At the ML-optB86b-vdW level, B2O2S [P63/mcm] shows a predicted E_gap of 3.76 eV.
At the ML-r2SCAN+rVV10 level, C18H17ClO2S [P-1] shows a predicted E_gap of 3.22 eV.